Machine-learning estimates, not calculations

According to estimated r2SCAN+rVV10, orthorhombic WTe₂ (001) on hexagonal Er (0001) has a separation work of 1.96 J/m2.
According to estimated r2SCAN+rVV10, cubic FeNi₃ (111) on rhombohedral Sb (0001) has a separation work of 1.76 J/m2.
According to estimated r2SCAN+rVV10, P63/mcm Zr5Ge3(10-10) on I-42d AgAlSe2(110) (remark: this method failed a lab check: work of separation) has a separation work of 2.24 J/m2.
At the estimated r2SCAN+rVV10 level, orthorhombic Ti₃B₄ (001) on hexagonal HfB₂ (10-11) shows a separation work of 3.48 J/m2.